| Crystal | Space group | Case | Method | Surface energy γ [J/m²] |
|---|---|---|---|---|
| Ta2Co3Al (10-13) surface | P6_3/mmc, hexagonal | - | ML-DFT-r2SCAN | 2.77 |
| Y2AgIn2 (001) surface | C2/m, monoclinic | - | ML-r²SCAN+rVV10 | 1.22 |
| MgNiNb4O12 (100) surface | Cmmm, orthorhombic | - | ML-DFT-r2SCAN | 0.95 |
| Hg8Cd3FeTe12 (100) surface | P1, triclinic | - | ML-r²SCAN+rVV10 | 0.31 |
| Zn2CdO4 (110) surface | I4_1/a, tetragonal | - | ML-r²SCAN+U | 1.02 |
| NaRh3B (10-10) surface | P6/mmm, hexagonal | - | ML-DFT-r2SCAN | 1.58 |
| TaRh3La2 (100) surface | Fm-3m, cubic | - | ML-DFT-r2SCAN | 1.13 |
| AgSr2YZr4O12 | P-42m | (103) surface | ML-r²SCAN+rVV10 | 1.54 |
| strontium fluoroberyllate (SrBeF4) | P2_1/c, monoclinic | (10-1) face | ML-r²SCAN+rVV10 | 0.61 |
| MnNb9 (130) surface | P4/m, tetragonal | - | ML-DFT-r2SCAN | 2.39 |
| CsCdSnAs2 | P-1 | (110) surface | ML-r²SCAN+rVV10 | 0.40 |
| iron trigallide (FeGa3) | P4_2/mnm, tetragonal | (100) face | ML-DFT-r2SCAN | 1.59 |
| Ta3Tl9In4Te2S20 | P212121 | (001) surface | ML-r²SCAN+rVV10 | 0.30 |
| Na3BrCl2 (150) surface | Immm, orthorhombic | - | ML-r²SCAN+rVV10 | 0.33 |
| CsNdS2 (10-14) surface | R-3m, rhombohedral | - | ML-DFT-r2SCAN | 0.36 |
| V2GeSn3 (101) surface | C222_1, orthorhombic | - | ML-DFT-r2SCAN | 1.05 |
| ZrSbZn (010) surface | Cmcm, orthorhombic | - | ML-DFT-r2SCAN | 0.70 |
| barium chloride (BaCl2) | P4_2/mnm, tetragonal | (001) face | ML-r²SCAN+rVV10 | 0.30 |
| Cs3Ca2MgAg3Sb4 (20-1) surface | C2/c, monoclinic | - | ML-r²SCAN+rVV10 | 0.42 |
| Ca2HfGaSn4 (110) surface | P2_1, monoclinic | - | ML-r²SCAN+rVV10 | 0.88 |
| La2AuSb (010) surface | Cmcm, orthorhombic | - | ML-DFT-PBEsol | 0.61 |
| Ti2AgRuSe2S5 (10-12) surface | P6_3mc, hexagonal | - | ML-DFT-r2SCAN | 0.41 |
| CaLa6LuMn2Nb (01-12) surface | R-3m, rhombohedral | - | ML-DFT-r2SCAN | 0.76 |
| Mg2Al2C (10-12) surface | P6_3/mmc, hexagonal | - | ML-DFT-r2SCAN | 1.05 |
| Er5Cd3 (01-12) surface | R-3, rhombohedral | - | ML-r²SCAN+rVV10 | 1.29 |
| Er2RhSi2B | Fddd | (001) surface | ML-DFT-r2SCAN | 1.74 |
| V4SiC2P (10-11) surface | P-6m2, hexagonal | - | ML-DFT-r2SCAN | 2.11 |
| Na3Ir4Te8 (01-14) surface | P-3m1, trigonal | - | ML-r²SCAN+rVV10 | 0.63 |
| Nb4C3 (31-1) surface | C2/m, monoclinic | - | ML-DFT-r2SCAN | 2.06 |
| C6H5O4F3 (101) surface | P-1, triclinic | - | ML-r²SCAN+rVV10 | 0.16 |
| Ag8Co | R-3 | (21-31) surface | ML-DFT-r2SCAN | 1.01 |
| Mg7BeB16Si8As32 (110) surface | I-42m, tetragonal | - | ML-DFT-r2SCAN | 0.97 |